Surrogate-model predictions

## HfO2 (Pca21), Al at a Hf site beside Ag replacing a Hf atom
ML-predicted HSE06 results
remark: shallow levels aren't counted
0/-1 thermodynamic level (from VBM): 0.99 eV

## α-quartz SiO2, carbon replacing an oxygen atom next to scandium replacing a silicon atom
ML-predicted HSE06 results
remark: shallow levels aren't counted
-1/-2 charge-state transition energy above the VBM: 5.6 eV

## wurtzite AlN, K at an interstitial site as a nearest neighbour of one O atom in place of a host N atom
estimated HSE06 results
remark: shallow levels aren't counted
transition level above valence band (+2/0): 4.15 eV

## bixbyite In2O3 (Ia-3), substitutional Ti on the In site as a nearest neighbour of the Na_In substitutional defect
estimated HSE06 results
remark: shallow levels aren't counted
location of ε(+1/0) above the valence band edge: 0.48 eV

## β-Ga2O3, complex of beryllium in place of one gallium atom and a Te_O substitution
ML-estimated HSE06 results
remark: shallow levels aren't counted
transition level above valence band (+1/-1): 2.21 eV

## 4H-SiC, single Ag atom replacing Si next to the P_C substitutional defect
ML-estimated HSE06 results
remark: shallow levels aren't counted
thermodynamic 0/-1 level above the valence band: 1.23 eV

## cuprite Cu2O, vacancy of O next to interstitial F
ML-HSE06 results
remark: shallow levels aren't counted
thermodynamic charge transition level (+1/0) from the valence band: 0.51 eV

## corundum (Al2O3), Sr_Al substitution paired with a Cu atom at an interstitial site
estimated HSE06 results
remark: shallow levels aren't counted
0/-2 thermodynamic level (from VBM): 7.43 eV